Fe3Ta2O8 [P21/c, No. 14]
functional: ML-HSE06, on the structure from r2SCAN+U
high-frequency dielectric constant: 4.47

Ca2FeOsO6 [Cmc21]
functional: ML-PBEsol+U
high-frequency dielectric constant: 7.34